Predictions of a model fitted to DFT for known or invented materials (not calculations)

| Crystal | Space group | Functional | Elastic constant C13 [GPa] |
|---|---|---|---|
| BaSeO3 (barium selenite) | Pnma | ML-r2SCAN | 31 |
| Ba24CuSnAu10 | I-42m | ML-r2SCAN+rVV10 | 11 |
| YNbGe3 | P63/mmc | ML-r2SCAN | 64 |
| La3Ga2 | R-3 | ML-r2SCAN | 29 |
| CaRuZn4Si2 | Cmc21 | ML-r2SCAN | 62 |
| Mg2AlP3Au14 | P2/m | ML-r2SCAN | 100 |
| Ta2P | Pmma | ML-r2SCAN | 160 |
| La2Mg2Ta15 | R-3m | ML-r2SCAN | 93 |
| IC4O3H5Cl2 | P-1 | ML-r2SCAN+rVV10 | 8 |
| YAlS3 | Pnma | ML-r2SCAN | 65 |
| NbCuTe2S2 | I-42m | ML-r2SCAN+rVV10 | 20 |
| Ba12ZrNi2Rh2Au | P3m1 | ML-r2SCAN+rVV10 | 7 |
| ScRhSb | P-62m | ML-r2SCAN | 104 |
| ScN2Rh2 | I4/mmm | ML-r2SCAN | 142 |
| Mo2Cr2C3 | P4/mmm | ML-r2SCAN | 134 |
| CaPtSnN | P4/nmm | ML-r2SCAN | 72 |